Formula & Theory & Valence offset (film less substrate) [eV] \\
\hline
AlN(11-20) [P6$_3$mc]/ScPdSb(110) [F-43m] heterojunction, coincidence cell 2 & ML-r2SCAN+rVV10 with HSE06 band edges & -3.14 \\
SnO$_2$(110) [P4$_2$/mnm]/ZrO$_2$(100) [P4$_2$/nmc] heterojunction & ML-r2SCAN+rVV10 with HSE06 band edges & -0.10 \\
BaTiF$_6$(11-20) [R-3m]/CaMg$_2$Sb$_2$(0001) [P-3m1] heterojunction & ML-r2SCAN+rVV10 with HSE06 band edges & -6.39 \\
AlSb(100) [F-43m]/Al$_2$Ge$_2$O$_7$(100) [C2/c] heterojunction & ML-r2SCAN+rVV10 with HSE06 band edges & 3.59 \\
LiCoO2(10-14) [R-3m]/BaTiS3(100) [Amm2] heterointerface & ML-r2SCAN+rVV10 with HSE06 band edges & -0.69 \\
AlP(100) [F-43m]/Ag$_2$ZnGeSe$_4$(001) [I-42m] heterojunction & ML-r2SCAN+rVV10 with HSE06 band edges & 0.40 \\
CdCl$_2$(0001) [R-3m]/InP(111)B [F-43m] heterojunction, coincidence cell 3 & ML-r2SCAN+rVV10 with HSE06 band edges & -4.01 \\
BaZrO$_3$(110) [Pm-3m]/Ge$_2$Sb$_2$Te$_5$(0001) [P-3m1] heterojunction & ML-r2SCAN+rVV10 with HSE06 band edges & -2.40 \\
InAs(110) [F-43m]/Ba$_2$NF(0001) [R-3m] heterojunction & ML-r2SCAN+rVV10 with HSE06 band edges & -0.14 \\
R-3m MgCN2(11-20) on P3221 SiO2(10-10), fit 2 & ML-r2SCAN+rVV10 with HSE06 band edges & 2.32 \\
PbF$_4$(001) [I4/mmm]/Li$_2$O(111) [Fm-3m] heterojunction & ML-r2SCAN+rVV10 with HSE06 band edges & -2.91 \\
GaN(10-10) [P6$_3$mc]/BN(111)A [F-43m] heterojunction, coincidence cell 4 & ML-r2SCAN+rVV10 with HSE06 band edges & -0.11 \\
CaMg$_2$N$_2$(10-11) [P-3m1]/KBr(100) [Fm-3m] heterojunction & ML-r2SCAN+rVV10 with HSE06 band edges & 3.39 \\
GeTe(110) [Fm-3m]/Ca$_2$SnO$_4$(010) [Pbam] heterojunction & ML-r2SCAN+rVV10 with HSE06 band edges & 3.76 \\
TiP$_2$S$_6$(100) [Fdd2]/Si(100) [Fd-3m] heterojunction & ML-r2SCAN+rVV10 with HSE06 band edges & -1.16 \\
P-6m2 GaSe(0001) on R3m Ga3PO7(11-20) & ML-r2SCAN+rVV10 with HSE06 band edges & 2.53 \\
LiRhO$_2$(10-14) [R-3m]/WSe$_2$(0001) [P6$_3$/mmc] heterojunction & ML-r2SCAN+rVV10 with HSE06 band edges & -0.35 \\
Ge(110) [Fd-3m]/RbO(011) [Immm] heterojunction & ML-r2SCAN+rVV10 with HSE06 band edges & 0.87 \\
InGaZnO$_4$(11-20) [R3m]/InSe(0001) [P6$_3$/mmc] heterojunction & ML-r2SCAN+rVV10 with HSE06 band edges & -0.92 \\
In$_4$Sn$_3$O$_{12}$(100) [P-1]/Ga$_2$AsP(112) [P-4m2] [zincblende (110)] heterojunction & ML-r2SCAN+rVV10 with HSE06 band edges & -2.72 \\
PdS(110) [P4$_2$/m]/Rb$_2$S$_5$(001) [P2$_1$2$_1$2$_1$] heterojunction & ML-r2SCAN+rVV10 with HSE06 band edges & 0.01 \\
SnSe$_2$(0001) [P-3m1]/LaAsTe(100) [Pnma] heterojunction & ML-r2SCAN+rVV10 with HSE06 band edges & -1.06 \\
SrMg$_2$N$_2$(0001) [P-3m1]/Ag$_5$SbS$_4$(010) [Cmc2$_1$] heterojunction & ML-r2SCAN+rVV10 with HSE06 band edges & 0.36 \\
KF(100) [Fm-3m]/Te(10-10) [P3$_1$21] heterojunction & ML-r2SCAN+rVV10 with HSE06 band edges & -3.57 \\
GeTe(100) [Fm-3m]/V$_2$O$_5$(001) [P2$_1$/m] heterojunction & ML-r2SCAN+rVV10 with HSE06 band edges & 2.67 \\
RhF$_3$(01-12) [R-3c]/LaVO$_4$(001) [P2$_1$/c] heterojunction & ML-r2SCAN+rVV10 with HSE06 band edges & 0.60 \\
CuInSe$_2$(101) [I-42d]/K$_2$O(110) [Fm-3m] heterojunction & ML-r2SCAN+rVV10 with HSE06 band edges & 0.28 \\
Fd-3m Si(111) on R-3m GeSb2Te4(0001), fit 2 & ML-r2SCAN+rVV10 with HSE06 band edges & -0.34 \\
CsS(011) [Immm]/BaMgF$_4$(010) [Cmc2$_1$] heterojunction & ML-r2SCAN+rVV10 with HSE06 band edges & 5.79 \\
F-43m YPtSb(110) on R-3c InF3(01-12) & ML-r2SCAN+rVV10 with HSE06 band edges & 6.29 \\
C2/m As2Te3(001) on Pm-3m BaSnO3(100) & ML-r2SCAN+rVV10 with HSE06 band edges & 2.13 \\
CdCl$_2$(0001) [R-3m]/InN(10-10) [P6$_3$mc] heterojunction & ML-r2SCAN+rVV10 with HSE06 band edges & -3.18 \\